Surrogate-model predictions

C2/m MnPS3(001)/R-3m GaGeTe(0001) / surrogate r2SCAN+rVV10 / interfacial work of separation: 0.22 J m-2
Pm-3m NbIr3(111)/P6/mmm ThNi2(10-10) / surrogate r2SCAN+rVV10 / interfacial work of separation: 4.29 J m-2
P6_322 Ni3N(10-11)/P2_12_12_1 BaGeO3(001) / surrogate r2SCAN+rVV10 (remark: this method failed a lab check: work of separation) / interfacial work of separation: 1.36 J m-2
P3_121 IrGe4(0001)/R-3m Sb(0001) / surrogate r2SCAN+rVV10 / interfacial work of separation: 0.9 J m-2
P-3m1 SrZn2P2(0001)/P-3m1 SrMg2Sb2(0001) / surrogate r2SCAN+rVV10 / interfacial work of separation: 0.9 J m-2
P-3m1 CaCd2As2(0001)/P-3m1 HfSe2(0001) / surrogate r2SCAN+rVV10 / interfacial work of separation: 0.45 J m-2
I4/mmm Sr3Ti2O7(001)/P4/nmm LaCuOSe(102) / surrogate r2SCAN+rVV10 / interfacial work of separation: 1.02 J m-2
Cmcm VB(010)/Pa-3 PdAs2(110) / surrogate r2SCAN+rVV10 / interfacial work of separation: 3.55 J m-2
I-4 Ni3P(100)/Pm-3m VTc(100) / surrogate r2SCAN+rVV10 / interfacial work of separation: 5.31 J m-2
P-6m2 NbN(10-10)/I4/mmm Th2N2Te(101) / surrogate r2SCAN+rVV10 (remark: this method failed a lab check: work of separation) / interfacial work of separation: 1.07 J m-2
I-42d AgGaTe2(101)/Pn-3m SiC2N4(110) / surrogate r2SCAN+rVV10 / interfacial work of separation: 0.42 J m-2
Pnma IrSi(011)/P-3m1 Ta2C(0001) / surrogate r2SCAN+rVV10 / interfacial work of separation: 4.51 J m-2